A fitted model's guesses for possibly hypothetical materials (not calculations).

amorphous Ta0.8Hf0.2O2.4 on GaAs | ML-r2SCAN with hybrid band edges (remark: a learned potential made the glass; this method failed a lab check) | conduction-band offset ΔE$_c$ (barrier for electrons) 1.3 eV
BaTe$_8$ (space group R$\bar{3}$) | ML-DFT-r2SCAN | shear modulus G 10 GPa
ScCo$_2$Mo$_3$As$_6$(01$\bar{1}$5) slab (space group R3) | ML-DFT-r2SCAN | surface formation energy 1.3 J m-2
Cr$_2$P(023) slab (space group Pbcn) | ML-DFT-r2SCAN | vacuum work function 4.3 eV
Co(0001) on SrF2(111) (fluorite structure) | ML-r2SCAN+rVV10 with HSE06 band edges | n-SBH 3.5 eV
TlFeN$_3$O$_9$ (space group P1) | ML-DFT-HSE06 | predicted band gap E$_g$ 3.1 eV
Pd$_{25}$Ge$_9$(3$\bar{2}$$\bar{1}$1) slab (space group P$\bar{3}$) | ML-DFT-PBEsol | surface formation energy 1.6 J m-2
ZrFe2MoCN2 (space group P4/nmm), (101) surface | an ML model of the study of adsorption in HSE06+D4 (starting from r2SCAN's structures) | O* adsorption energy ΔE$_{ads}$ (hybrid DFT, HSE06+D4) -1.3 eV
glassy Al$_{0.79}$Hf$_{0.13}$Si$_{0.08}$O$_{0.977}$N$_{0.419}$ | ML-r2SCAN with HSE06's shift (remark: a learned potential made the glass; this method failed a lab check) | predicted E$_{Tauc}$ 4.6 eV
Na$_5$Nd$_4$Ge$_4$O$_{16}$F (space group I$\bar{4}$) | ML-DFT-r2SCAN | electronic contribution to the dielectric constant 3.2
MgGa$_2$GeP$_4$ (space group I$\bar{4}$2m), Rh incorporated on the P sublattice | ML-DFT-HSE06 (remark: further charges may be stable) | charge-state transition level (−1/0) referenced to the VBM 1.2 eV
glassy 36.4In$_2$O$_3$-30ZrO$_2$-27.1MgO-6.4Ga$_2$O$_3$ (mol%) | ML-r2SCAN+rVV10 (remark: a learned potential made the glass) | elastic modulus 116 GPa
Na$_2$MgGeS$_4$ (space group I$\bar{4}$), Na antisite on the Mg site | ML-DD-RSH-CAM (remark: further charges may be stable) | charge-state transition level (−1/0) referenced to the VBM 1.5 eV
MgCu2Sn (space group Fm-3m) | ML-DFT-r2SCAN | electron-phonon resistivity at 300 K 10 μΩ cm
Zn3B7O13Cl (space group R3c) | ML-DFT-r2SCAN | bulk modulus 159 GPa
Li$_4$ZnZr$_{15}$N$_{20}$ (space group I4/m) | ML-DFT-r2SCAN | bulk modulus 222 GPa